Approximate values: calculated results with some random noise added.

Applied to interstitial chlorine at the interface of Si₀.₅Ge₀.₅ grown on (001)-oriented silicon (1.69×10¹⁴ atoms/cm²) (remark: the alloy is an ordered stand-in), approximate r²SCAN gives the segregation energy from bulk Si₀.₅Ge₀.₅ as 0.01 eV.
The band line-up shift (GaAs minus Ge) obtained with approximate r²SCAN for Si in place of Ge at the interface of GaAs on Ge(110) (1.46×10¹⁴ per cm²) is -0.03 eV.
For a system consisting of the vacancy–magnesium complex (V_O–Mg_Zr) in monoclinic ZrO₂, the approximate PBE0 pair binding energy (energy released on pairing) for (Mg_Zr-V_O)⁻¹ formed from Mg_Zr⁻² + V_O⁺¹ is about 0.94 eV.
When the 2D heterostructure HfSeS/MoSi₂N₄ (remark: this method failed a lab check: barrier for holes) is treated with approximate r2SCAN+rVV10 with HSE06 band edges, the valence band discontinuity ΔE_v (positive if higher in MoSi₂N₄) is 0.2 eV.
If approximate r²SCAN is used for Sc in place of Ga or In at the interface of In0.25Ga0.75N on GaN(0001) (2.85×10¹⁴ per cm²) (remark: a nearly equal site gives another shift), the resulting segregation energy from bulk In₀.₂₅Ga₀.₇₅N is -0.02 eV.
For reference, the approximate r²SCAN highest saddle-point energy for solute jumps for vacancy-assisted diffusion of substitutional vanadium on platinum sites in Pt (remark: In r2SCAN the guest polarises the host, so that the supercell has 14 Bohr magnetons at the lowest form, and 4 at the saddle) is 1.17 eV.
The approximate HSE06 prediction for the segregation energy from bulk Al₀.₅Ga₀.₅As of substitutional P on the As site at the Al₀.₅Ga₀.₅As/GaAs(001) interface (1.56×10¹⁴ atoms/cm²) is about 0.01 eV.
Based on approximate r²SCAN, the ΔE_m for migration in the (0 0 1) plane for Mnᵢ diffusion in corundum Al₂O₃ (R-3c, rhombohedral, singly positive) (remark: At the highest saddle the closed shell isn't the lowest electronic state; If the spin changes on the way, to 4 unpaired electrons, the barrier in r2SCAN could be as low as 2.69 eV; If the spin changes on the way, to 4 unpaired electrons, the barrier in HSE06 could be as low as 2.47 eV; If the spin changes on the way, to 2 unpaired electrons, the barrier in r2SCAN in the smaller cell could be as low as 3.43 eV) is estimated at 3.96 eV.
